compound & space group & method & remark & result \\
\hline
Ru$_{3}$TiHf$_{2}$ & P4/mmm & ML-r²SCAN & - & bulk modulus 215 GPa \\
film of Bi(0001) on ZrSiO$_{4}$(100) (zircon type) & - & ML-r2SCAN+rVV10 & this method failed a lab check & work of separation 0.36 J/m² \\
Cd3Sc2O6 & I4/mmm & ML-r2SCAN, averaged at 300 K, over all directions & - & mean hole mass 1.27 mₑ \\
Hg$_{2}$GaCd$_{6}$K$_{3}$Cl$_{20}$ & Cmcm & ML-r2SCAN+rVV10 & - & formation energy -1.46 eV per atom \\